Predictions of a model fitted to DFT for materials that may not exist (not calculations).

C₉H₈N₂O (P1̄), (010) surface, from the bulk band edges by ML-r2SCAN → ionization energy 5.27 eV
MgNbF₆ (I4̄2d), (110) surface, from the bulk band edges by ML-r2SCAN → ionization energy 5.28 eV